Crystal	Symmetry	Theory	m_h [m_e]
monoclinic Zn16Ga8Fe7CoO40	Cc, no. 9	ML-r²SCAN+U	5.5
hexagonal Bi3CuSnSe7 (bismuth copper tin selenide)	P63, no. 173	ML-r2SCAN	1.00
monoclinic Hf2AcMoO6 (hafnium actinium molybdenum oxide)	P21/c, no. 14	ML-r²SCAN+U	3.8
triclinic CeBi6O12 (cerium bismuth oxide)	P1, no. 1	ML-r2SCAN	4.4
orthorhombic MnSnSbO6	Pbam, no. 55	ML-r²SCAN+U	3.09
tetragonal LaYSc2O6 (lanthanum yttrium scandium oxide)	P42mc, no. 105	ML-r2SCAN	1.84
tetragonal ZnAl2GeSb4	I-4, no. 82	ML-r²SCAN+rVV10	0.299
Si13H9ClO2	P21	ML-r²SCAN+rVV10	1.75
rhombohedral Ac2Cr3BiC2O12	R3, no. 146	ML-r²SCAN+U	10.4
monoclinic PbSeS4	C2/m, no. 12	ML-r²SCAN+rVV10	0.57
tetragonal Fr4As2Cl5F5	I4mm, no. 107	ML-r²SCAN+rVV10	1.86
orthorhombic Na6Ca4Ti14Cr3O44	Pmmm, no. 47	ML-r2SCAN	2.77